Learned estimates of DFT results for real and hypothetical materials (not first-principles results)

When Ca2Mn3O8 in R-3m is calculated with ML-r2SCAN meta-GGA, the electron polaron mass is 2.3 m0.